Surrogate-model predictions

ZrO2(100) [Pca21] on SrCl2(110) [Fm-3m]
functional: ML-predicted r2SCAN+rVV10
W_sep: 0.68 J m⁻²

Y2C(0001) [R-3m] on ZrIr3(111) [Pm-3m]
functional: ML-predicted r2SCAN+rVV10
W_sep: 3.57 J m⁻²

TaO2(110) [P42/mnm] on ZrSiO4(110) [I41/amd]
functional: ML-predicted r2SCAN+rVV10
remark: this method failed a lab check: work of separation
W_sep: 1.19 J m⁻²

YAg(110) [Pm-3m] on TaIr3(100) [Pm-3m]
functional: ML-predicted r2SCAN+rVV10
W_sep: 4.15 J m⁻²

V(110) on In2O3(11−20) (corundum structure)
functional: ML-predicted r2SCAN+rVV10
remark: this method failed a lab check: a work of adhesion's change between two substrates
W_sep: 4.28 J m⁻²

La(111) on a W2C(111) substrate
functional: ML-predicted r2SCAN+rVV10
remark: this method has passed no lab check, and failed one on pairs that react
W_sep: 3.03 J m⁻²

Bi(01-12) [R-3m] on Au(111) [Fm-3m]
functional: ML-predicted r2SCAN+rVV10
W_sep: 1.43 J m⁻²

SrGa4(101) [I4/mmm] on Ba2ZrO4(001) [I4/mmm]
functional: ML-predicted r2SCAN+rVV10
remark: this method failed a lab check: work of separation
W_sep: 0.99 J m⁻²

Fm-3m Al(111) on Pm-3m TaIr3(110)
functional: ML-predicted r2SCAN+rVV10
W_sep: 5.1 J m⁻²

Im-3m Fe(110) on Fddd RuGa2(010)
functional: ML-predicted r2SCAN+rVV10
remark: this method failed a lab check: work of separation
W_sep: 3.45 J m⁻²

Pm-3m Na3OCl(110) on P21/c LaTaO4(001)
functional: ML-predicted r2SCAN+rVV10
W_sep: 1.4 J m⁻²

P213 CoSi(110) on P3121 IrGe4(0001)
functional: ML-predicted r2SCAN+rVV10
W_sep: 2.43 J m⁻²

Fd-3m LaPt2(110) on P63/mmc Nb2GaC(10-10)
functional: ML-predicted r2SCAN+rVV10
W_sep: 2.31 J m⁻²

ZnS(110) [F-43m] on Na2S5(001) [Pnma]
functional: ML-predicted r2SCAN+rVV10
W_sep: 0.45 J m⁻²

Cu(110) [Fm-3m] on KErS2(10-14) [R-3m]
functional: ML-predicted r2SCAN+rVV10
remark: this method failed a lab check: work of separation
W_sep: 1.13 J m⁻²

FeP2(010) [Pnnm] on Ba4As2O(101) [I4/mmm]
functional: ML-predicted r2SCAN+rVV10
W_sep: 0.9 J m⁻²

Mo(110) on a Ta2O5(110) substrate
functional: ML-predicted r2SCAN+rVV10
remark: this method failed a lab check: a work of adhesion's change between two substrates
W_sep: 1.68 J m⁻²

Imm2 Cu2GeTe3(101) on Pm-3n V3Sn(111)
functional: ML-predicted r2SCAN+rVV10
W_sep: 3.24 J m⁻²

C(0001) [P63/mmc] on TiRu(111) [Pm-3m]
functional: ML-predicted r2SCAN+rVV10
W_sep: 1.45 J m⁻²

C2/m Nb6C5(021) on P4/mmm FePt(101)
functional: ML-predicted r2SCAN+rVV10
W_sep: 2.86 J m⁻²

PtGe(001) [Pnma] on CaPtF6(11-20) [R-3]
functional: ML-predicted r2SCAN+rVV10
remark: this method failed a lab check: work of separation
W_sep: 0.94 J m⁻²

YB4(001) [P4/mbm] on Al(110) [Fm-3m]
functional: ML-predicted r2SCAN+rVV10
W_sep: 2.76 J m⁻²

Cu2ZnGeSe4(001) [I-42m] on LaAlO3(01-12) [R-3c]
functional: ML-predicted r2SCAN+rVV10
W_sep: 1.32 J m⁻²

Sb(0001) [R-3m] on Sn2S3(101) [Pnma]
functional: ML-predicted r2SCAN+rVV10
remark: this method failed a lab check: work of separation
W_sep: 0.24 J m⁻²